Task: estimate the ML-r²SCAN result for MoRhPt (Imm2).
Answer: predicted bandgap 0.00 eV

Q: What does ML-r2SCAN+rVV10 give for Pnma Nb2C(100) on P-4m2 InGaAs2(001) [zincblende (100)], fit 4 (remark: this method failed a lab check)?
A: The ideal work of separation is 2.91 J m⁻².

Q: What does ML-r2SCAN+rVV10 with HSE06 band edges give for the InGaN2 (010) [Pmc2_1] [wurtzite (10-10)]/AlInN2 (010) [Pmc2_1] [wurtzite (10-10)] interface?
A: The barrier height for holes going from the film to the substrate is 0.33 eV.

Q: What does ML-r²SCAN give for the (010) surface of V5Cr6Mn (Cmmm)?
A: The surface energy per unit area is 2.43 J m⁻².

Task: estimate the ML-r2SCAN+rVV10 with HSE06 band edges result for R-3m B6As(0001) on R-3 La4Ti3O12(0001).
Answer: barrier height for holes going from the film to the substrate 2.20 eV

Task: estimate the ML-r2SCAN+rVV10 with HSE06 band edges result for BaNb4O6 (001) [P4/mmm] on top of CeO2 (111) [Fm-3m] (remark: this method failed a lab check).
Answer: n-SBH 0.73 eV

Q: What does ML-r2SCAN+rVV10 with HSE06 band edges give for interstitial O (O_i) in ordered CdTe0.75Se0.25 (P-43m) (growth conditions giving the lowest defect formation energy) (remark: further charges may be stable)?
A: The defect formation energy E^f for a mid-gap Fermi level is 1.79 eV.

Task: estimate the ML-HSE06 result for the (010) surface of CaBeS2 (Cm) (from the bulk band edges).
Answer: ionisation energy 5.62 eV